Properties predicted by machine learning for materials that may not exist (not simulated directly)

Compound & Method & Remark & Conduction band offset ΔE$_c$ (positive if lower in the first layer) [eV] \\
\hline
BiScO$_3$/SrZr$_x$Ti$_{1-x}$O$_3$ (x = 0.25) heterojunction, coherently strained to (001)-oriented PrScO$_3$ & an ML model of a dielectric-dependent hybrid with spin–orbit coupling & this method failed a lab check & -0.5 \\
β-Al$_x$In$_{1-x}$GaO$_3$ (x = 0.5)/β-(Al$_x$In$_{1-x}$)$_2$O$_3$ (x = 0.75) heterojunction, coherently strained to (001)-oriented β-Al$_{0.5}$Ga$_{1.5}$O$_3$ & an ML model of a dielectric-dependent hybrid with spin–orbit coupling & this method failed a lab check & 0.9 \\
SrHf$_x$Ti$_{1-x}$O$_3$ (x = 0.75)/Ba$_{0.5}$Sr$_{0.5}$Hf$_{0.75}$Sn$_{0.25}$O$_3$ heterojunction, coherently strained to (001)-oriented Ba$_{0.5}$Sr$_{0.5}$Hf$_{0.75}$Sn$_{0.25}$O$_3$ & an ML model of a dielectric-dependent hybrid with spin–orbit coupling & this method failed a lab check & 1.3 \\
β-Al$_x$In$_{1-x}$GaO$_3$ (x = 0.75)/β-(Al$_x$Ga$_{1-x}$)$_2$O$_3$ (x = 0.625) heterojunction, coherently strained to (010)-oriented β-In$_{0.25}$Ga$_{1.75}$O$_3$ & an ML model of a dielectric-dependent hybrid with spin–orbit coupling & this method failed a lab check & 0.7 \\
β-(Al$_x$Ga$_{1-x}$)$_2$O$_3$ (x = 0.25)/β-Al$_{0.75}$In$_{0.5}$Ga$_{0.75}$O$_3$ heterojunction, coherently strained to (010)-oriented β-AlGaO$_3$ & an ML model of a dielectric-dependent hybrid with spin–orbit coupling & this method failed a lab check & -0.7 \\
Y$_x$Bi$_{1-x}$ScO$_3$ (x = 0.5)/BaTiO$_3$ heterojunction, coherently strained to (001)-oriented SmScO$_3$ & an ML model of a dielectric-dependent hybrid with spin–orbit coupling & this method failed a lab check & -1.7 \\
β-Al$_x$In$_{1-x}$GaO$_3$ (x = 0.5)/β-(Al$_x$Ga$_{1-x}$)$_2$O$_3$ (x = 0.375) heterojunction, coherently strained to (010)-oriented β-Al$_{0.25}$In$_{0.25}$Ga$_{1.5}$O$_3$ & an ML model of a dielectric-dependent hybrid with spin–orbit coupling & this method failed a lab check & 0.8 \\
BaTiO3/Y0.5Bi0.5Sc0.75Lu0.25O3 on BaTiO3(001) & an ML model of a dielectric-dependent hybrid with spin–orbit coupling & this method failed a lab check & 1.8 \\
β-Al0.25Ga1.75O3/β-Al0.75In0.5Ga0.75O3 on β-Lu1.25Ga0.75O3(001) & an ML model of a dielectric-dependent hybrid with spin–orbit coupling & this method failed a lab check & -0.1 \\
β-(Al$_x$Ga$_{1-x}$)$_2$O$_3$ (x = 0.125)/β-Al$_{0.25}$In$_{0.5}$Ga$_{1.25}$O$_3$ heterojunction, coherently strained to (010)-oriented β-In$_{0.5}$Ga$_{1.5}$O$_3$ & an ML model of a dielectric-dependent hybrid with spin–orbit coupling & this method failed a lab check & -0.3 \\
PbZrO$_3$/BaGeO$_3$ heterojunction, coherently strained to (001)-oriented BiScO$_3$ & an ML model of a dielectric-dependent hybrid with spin–orbit coupling & this method failed a lab check & -2.4 \\
LaGa$_x$Sc$_{1-x}$O$_3$ (x = 0.25)/BaHf$_x$Ti$_{1-x}$O$_3$ (x = 0.25) heterojunction, coherently strained to (001)-oriented SrTiO$_3$ & an ML model of a dielectric-dependent hybrid with spin–orbit coupling & this method failed a lab check & -3.1 \\